# Values estimated by a neural network for known or invented materials (not calculations)

ML-r2SCAN+U run on InCr2F6 in C2 finished: electron effective mass m* = 7.1 mₑ